Output of a DFT surrogate for materials that may not exist (not calculations):

Nb6Zn6Ag3Pt (space group Pm) was studied in ML-r2SCAN meta-GGA, where its E_coh equals 4.0 eV/atom.
CaSm3Zn9Sn4 (space group Imm2) was studied in ML-r2SCAN meta-GGA, where its E_coh equals 2.8 eV/atom.
MnAg2SiSe4 (space group I-4) was studied in ML-r²SCAN+rVV10, where its E_coh equals 3.6 eV/atom.
Within ML-r²SCAN+rVV10, In3Sn4I (space group C2/m) is found to have an E_coh of 2.9 eV/atom.
Cs8Ga11H (space group R-3c) was studied in ML-r2SCAN meta-GGA, where its E_coh equals 2.2 eV/atom.
Within ML-r2SCAN meta-GGA, PbNb2O6 (lead metaniobate) (space group Fm-3m) is found to have an E_coh of 6.2 eV/atom.
TiSeCa3 (space group R-3) was studied in ML-r²SCAN+rVV10, where its E_coh equals 3.5 eV/atom.
SrAuGaO4 (space group P21/c) was studied in ML-r2SCAN meta-GGA, where its E_coh equals 4.5 eV/atom.
Within ML-r2SCAN meta-GGA, TiSiSb2 (space group Pmma) is found to have an E_coh of 3.8 eV/atom.
K2AsO3F (space group Pnma) was studied in ML-r2SCAN meta-GGA, where its E_coh equals 4.0 eV/atom.
In10Ga4S21 (space group P31c) was studied in ML-r²SCAN+rVV10, where its E_coh equals 3.7 eV/atom.
Within ML-r²SCAN+rVV10, Cr5Mo (space group Cmmm) is found to have an E_coh of 4.0 eV/atom.